Estimates from a network trained on simulations for materials that may not exist (not first-principles results):

With ML-r²SCAN on a learned potential's paths, we obtain for Si migration by the vacancy mechanism in TbIrSi2 (Cmcm) (path: the easiest) a barrier height for migration of 1.5 eV.
Calculations on arsenene monolayer supported on Zn(10-10) with ML-r²SCAN+rVV10 yield an energy per unit area to separate the interface into unrelaxed slabs of 0.4 J/m^2.
With ML-r2SCAN meta-GGA, we obtain for the Be3V/a-Al2O3 interface (remark: a learned potential made the glass) a work per unit area to separate the interface without relaxation of 2.6 J/m^2.
Calculations on tetragonal AlHf4Sn (I422, No. 97) with ML-r2SCAN meta-GGA yield a formation energy from the elements of -0.4 eV per atom.
With ML-r2SCAN meta-GGA, we obtain for the (11-20) facet of rhombohedral AlCaCuZn (R3m, No. 160) a H adsorption energy (r2SCAN) of -0.6 eV.
Calculations on hexagonal Cu9Fe12La2P10 (P-6, No. 174) with ML-r2SCAN meta-GGA yield a plasma energy ħω_p of 1.1 eV.
With ML-r²SCAN+rVV10 with HSE06 band edges, we obtain for Fd-3m Mg2GeO4(110) on I4/mmm Ba2HfS4(001) a valence-band offset (Mg2GeO4 minus Ba2HfS4) of -2.1 eV.
Calculations on the (001) surface of Ca5Si2Te (I4/mcm) with ML-r2SCAN meta-GGA yield an E_surf of 0.6 J/m^2.
With ML-r2SCAN meta-GGA, we obtain for melt-quenched amorphous SiCaOxNy (Si:Ca = 59:41, O:N = 72:28) (remark: a learned potential made the glass) a static dielectric constant of 10.
With ML-r²SCAN with HSE06 band edges, we obtain for Ni3Sn4 on diamond(111) (remark: this method failed a lab check) an electron barrier height of 4.2 eV.
Calculations on Pt3In on GaN(10-10) with ML-r²SCAN with HSE06 band edges (remark: this method failed a lab check) yield an electron barrier height of 1.5 eV.
With ML-r²SCAN+rVV10, we obtain for orthorhombic AsRuSb (Amm2, No. 38) a formation energy from the elements of -0.3 eV per atom.
With ML-r²SCANh, we obtain for orthorhombic BaBi2Ca5O6SiSr (Amm2, No. 38) a formation energy from the elements of -2.6 eV per atom.
With ML-HSE06 hybrid DFT, we obtain for hexagonal AuLa3S7Sn (P6_3, No. 173) a predicted E_gap of 2.8 eV.
Calculations on trigonal BaCe2S3 (P-3m1, No. 164) with ML-r²SCAN+rVV10 yield a formation energy from the elements of -2.4 eV per atom.
With an ML model of the study of adsorption in HSE06+D4 (starting from r²SCAN's structures), we obtain for the (010) facet of triclinic KLiNaP7 (P1, No. 1) a hydrogen adsorption energy E_ads at the HSE06-D4 level of 0.5 eV.
Calculations on monoclinic Au2Ni3Zn4 (C2/m, No. 12) with ML-r2SCAN meta-GGA yield a formation energy from the elements of -0.2 eV per atom.
With ML-r2SCAN meta-GGA, we obtain for crystalline TiVN2 on amorphous Al2O3 (remark: a learned potential made the glass) a work per unit area to separate the interface without relaxation of 1.2 J/m^2.
With ML-r2SCAN meta-GGA, we obtain for melt-quenched amorphous Ga0.76Y0.24O1.5 (remark: a learned potential made the glass) an energy of formation of -2.6 eV per atom.
With ML-r²SCAN+rVV10, we obtain for melt-quenched amorphous Zn0.83In0.13Hf0.04O1.105 (remark: a learned potential made the glass) a density of 6.0 g/cm3.
Calculations on monoclinic F2O2Zn3 (P2_1/c, No. 14) with ML-r2SCAN meta-GGA yield a hole effective mass m_h* of 2.2 m0.
Calculations on trigonal MgO2H2(0001) deposited on monoclinic Sr2Ru3O10(100), coincidence cell 2 with ML-r²SCAN+rVV10 (remark: this method failed a lab check) yield a separation work of 0.7 J/m^2.
Calculations on a film of cubic CsBr(110) on tetragonal CuBSe2(101) with ML-r²SCAN+rVV10 with HSE06 band edges yield a valence-band offset (CsBr minus CuBSe2) of -2.3 eV.
With ML-r2SCAN meta-GGA, we obtain for monoclinic Ag5In3Mg2 (C2/m, No. 12) a plasma energy ħω_p of 6.4 eV.